Approximate values: calculated results with some random noise added.

Density functional theory with approximate HSE06 hybrid DFT puts the metastable transition level below conduction band (+5/+4) for the (Hᵢ + N_O) complex in β-gallia (remark: N_O–H_i(+5) may not be converged) at about 3.84 eV.
[approximate HSE06 hybrid DFT] The metastable transition level below conduction band (+1/0) for Hᵢ in sinoite (disilicon dinitride oxide) is 2.09 eV.
At the approximate HSE06 hybrid DFT level, the metastable transition level below conduction band (+4/+3) for the (Liᵢ + N_O) complex in monoclinic hafnium dioxide is about 3.83 eV.
System: the (La_Zr + La_Zr) complex in monoclinic zirconium oxide (remark: the host may rearrange around La_Zr–La_Zr(+2)); functional: approximate HSE06 hybrid DFT; metastable transition level below conduction band (+2/+1): 4.76 eV.
In the case of the (V_O + C_O) complex in bixbyite indium sesquioxide (Ia3̄) (remark: C_O–v_O(+8) may not be converged; the host may rearrange around C_O–v_O(+8)), the metastable transition level below conduction band (+8/+7) from approximate HSE06 hybrid DFT is about 1.90 eV.
Property: metastable transition level below conduction band (+2/+1); system: the (Liᵢ + N_O) complex in monoclinic hafnium dioxide (P2₁/c); approximate HSE06 hybrid DFT value: about 4.31 eV.
